Estimated by a model fitted to DFT

PdAs2(100) (Pa-3)/PtSi(100) (Pnma) junction by surrogate r²SCAN+rVV10 => interfacial work of separation 2.11 J/m²
ScPt3(111) (Pm-3m)/LaMg2(111) (Fd-3m) junction by surrogate r²SCAN+rVV10 => interfacial work of separation 3.3 J/m²
NiS(10-11) (R3m)/ZnSnF6(01-12) (R-3) junction by surrogate r²SCAN+rVV10 (remark: this method failed a lab check: work of separation) => interfacial work of separation 0.51 J/m²
Pd3Te2(110) (Cmcm)/Pt2B(0001) (P63/mmc) junction by surrogate r²SCAN+rVV10 => interfacial work of separation 2.55 J/m²
TaB(010) (Cmcm)/YCuS2(100) (Pnma) junction by surrogate r²SCAN+rVV10 (remark: this method failed a lab check: work of separation) => interfacial work of separation 1.91 J/m²
Zr5Te4(110) (I4/m)/Ba3V2O8(01-12) (R-3m) junction by surrogate r²SCAN+rVV10 (remark: this method failed a lab check: work of separation) => interfacial work of separation 0.96 J/m²
Pm-3m SrMg(111) on P4/nmm ThOTe(001) by surrogate r²SCAN+rVV10 (remark: this method failed a lab check: work of separation) => interfacial work of separation 0.84 J/m²
Ti6Ge5(010) (Ibam)/TbMg(110) (Pm-3m) junction by surrogate r²SCAN+rVV10 => interfacial work of separation 2.3 J/m²
SrHg(110) (Pm-3m)/BeTe(110) (F-43m) junction by surrogate r²SCAN+rVV10 (remark: this method failed a lab check: work of separation) => interfacial work of separation 0.87 J/m²
Ho(10-11) (P63/mmc)/YVO4(100) (I41/amd) junction by surrogate r²SCAN+rVV10 (remark: this method failed a lab check: work of separation) => interfacial work of separation 2.44 J/m²
ErMg(100) (Pm-3m)/BaTiO3(100) (Amm2) junction by surrogate r²SCAN+rVV10 (remark: this method failed a lab check: work of separation) => interfacial work of separation 3.16 J/m²
Ba2CaWO6(101) (I4/m)/SrY2O4(100) (Pnma) junction by surrogate r²SCAN+rVV10 => interfacial work of separation 1.16 J/m²
Pa-3 PdAs2(111) on Pnma BaBr2(001) by surrogate r²SCAN+rVV10 (remark: this method failed a lab check: work of separation) => interfacial work of separation 0.56 J/m²
TaN(10-11) (P-6m2)/MoS2(0001) (P63/mmc) junction by surrogate r²SCAN+rVV10 (remark: this method failed a lab check: work of separation) => interfacial work of separation 1.87 J/m²
BP(110) (F-43m)/Ag2O3(010) (Fdd2) junction by surrogate r²SCAN+rVV10 => interfacial work of separation 4.74 J/m²
interface between Zn(0001) and MoN-terminated MoN(11−20) (δ-MoN type) by surrogate r²SCAN+rVV10 (remark: this method has passed no lab check, and failed one on pairs that react) => interfacial work of separation 2.08 J/m²
TaSe3(10-2) (P21/m)/BN(110) (F-43m) junction by surrogate r²SCAN+rVV10 (remark: this method failed a lab check: work of separation) => interfacial work of separation 0.25 J/m²
HfRu(110) (Pm-3m)/TiW(100) (Fd-3m) [bcc (100)] junction by surrogate r²SCAN+rVV10 => interfacial work of separation 4.2 J/m²
LiPd(0001) (P-6m2)/BaZnF4(010) (Cmc21) junction by surrogate r²SCAN+rVV10 (remark: this method failed a lab check: work of separation) => interfacial work of separation 0.78 J/m²
CaSnO3(100) (Pnma)/Ag2SO4(011) (Fddd) junction by surrogate r²SCAN+rVV10 => interfacial work of separation 1.09 J/m²
V(110) (Im-3m)/W(111) (Im-3m) junction by surrogate r²SCAN+rVV10 => interfacial work of separation 5.37 J/m²
ThNi2(10-10) (P6/mmm)/Zr(0001) (P63/mmc) junction by surrogate r²SCAN+rVV10 => interfacial work of separation 4.5 J/m²
NiAl(110) (Pm-3m)/PrMg(100) (Pm-3m) junction by surrogate r²SCAN+rVV10 => interfacial work of separation 2.36 J/m²
LiO(0001) (P63/mmc)/CuAlSe2(110) (I-42d) junction by surrogate r²SCAN+rVV10 => interfacial work of separation 0.6 J/m²